formula & symmetry & theory & remark & estimated E_g^dir (with SOC) [eV] \\
\hline
TaTbNaAgO5 & #129 & ML-r2SCAN & 4f levels left out & 2.4 \\
AgYOSe & #164 & ML-r2SCAN & - & 1.3 \\
GaYS2 & #59 & ML-HSE06 & - & 1.1 \\
MgSr2TeO6 & #225 & ML-GW (G₀W₀@r²SCAN) & - & 5.6 \\
Ta4SrO11 & #182 & ML-HSE06 & - & 5.1 \\
CdZn4S4Se & Imm2 & ML-r²SCAN+rVV10 & - & 2.1 \\
TiLu12O20 & #111 & ML-HSE06 & - & 4.8 \\
Ta2Mo2O11 & #166 & ML-r²SCAN+rVV10 & - & 2.9 \\
CsTlK2I4 & #9 & ML-HSE06 & - & 3.8 \\
HfNa6O5 & #107 & ML-r2SCAN & - & 3.1 \\
BiFeSr2Se5 & #36 & ML-r²SCAN+rVV10 & - & 0.8 \\
UPb2Cs2Se6 & #4 & ML-r²SCAN+rVV10 & - & 0.7 \\
SnCaSe2 & #14 & ML-r²SCAN+rVV10 & - & 0.9 \\
GaInCu2S2Se2 & #5 & ML-HSE06 & - & 1.1 \\
BaAs2 & #9 & ML-HSE06 & - & 0.9 \\
Ta2Sn9PdI10O11 & R-3m & ML-r²SCAN+rVV10 & - & 0.9 \\
C14H14Cl2N2O4Bi & C2/c & ML-r²SCAN+rVV10 & - & 3.0 \\
CuHgNpO5 & C2/c & ML-HSE06 & - & 2.0 \\
Tb2Cs5SbO9 & #19 & ML-HSE06 & 4f levels left out & 3.9 \\
PrIF2 & #166 & ML-r²SCAN+rVV10 & 4f levels left out & 3.7 \\
Tl2(TeO3)3 & Pnma & ML-HSE06 & - & 3.4 \\
MgCs2GeS4 & #121 & ML-HSE06 & - & 3.8 \\
Si8H6N2O5Nb & #2 & ML-r²SCAN+rVV10 & - & 1.4 \\
RbTlB2H8 & #166 & ML-HSE06 & - & 5.4 \\